Estimated by a model fitted to DFT

According to ML-predicted HSE06 hybrid DFT, calcium-site yttrium next to oxygen in an interstitial position in fluorite CaF₂ (remark: shallow levels aren't counted) has a transition level above valence band (+1/0) of 3.52 eV.

At the ML-estimated HSE06 hybrid DFT level, nitrogen-site arsenic next to nitrogen-site chlorine in wurtzite GaN shows a binding energy (positive if they attract) (As_N(0) + Cl_N(+2) → As_N–Cl_N(+2)) of 0.03 eV.

At the estimated HSE06 hybrid DFT level, hafnium-site silicon next to beryllium in an interstitial position in HfO₂ (space group No. 29) (remark: shallow levels aren't counted) shows a transition level above valence band (+2/0) of 4.08 eV.

According to ML-predicted r2SCAN meta-GGA, migration of the Cl(C)–V(C) pair in SiC (space group No. 186) (4H, doubly negative) has a migration barrier of 3.89 eV.

According to ML-predicted r2SCAN meta-GGA, titanium interstitial migration in AlN (space group No. 186) (wurtzite, net charge 0) has a migration barrier of 2.2 eV.

According to surrogate r2SCAN meta-GGA, Mn migration by the vacancy mechanism in C (space group Fd-3m) (diamond-cubic, on C's site, paired with a vacancy of C, charge 0) has a migration barrier of 7.52 eV.

At the ML-predicted r2SCAN meta-GGA level, migration of the I(P)–V(P) pair in GaP (space group No. 216) (zinc-blende, triply negative) shows a migration barrier of 3.24 eV.

According to ML-predicted HSE06 hybrid DFT, germanium-site calcium next to germanium-site titanium in rutile GeO₂ (remark: shallow levels aren't counted) has a transition level above valence band (-1/-2) of 1.33 eV.

According to estimated HSE06 hybrid DFT, Ba on Si's site next to interstitial Cu in diamond cubic Si (space group Fd-3m) has a binding energy (positive if they attract) (Ba_Si(0) + Cu_i(+1) → Ba_Si–Cu_i(+1)) of 0.84 eV.

At the ML-HSE06 hybrid DFT level, magnesium-site carbon next to oxygen-site carbon in rocksalt MgO shows a binding energy (positive if they attract) (C_Mg(+2) + C_O(+4) → C_Mg–C_O(+6)) of 1.23 eV.

According to ML-estimated HSE06 hybrid DFT, aluminum-site iron next to nickel in an interstitial position in corundum (Al₂O₃) (remark: shallow levels aren't counted) has a transition level above valence band (+2/+1) of 2.45 eV.

At the ML-estimated HSE06 hybrid DFT level, the oxygen vacancy next to iron in an interstitial position in anatase TiO₂ (space group No. 141) (remark: shallow levels aren't counted) shows a transition level above valence band (+2/+1) of 3.61 eV.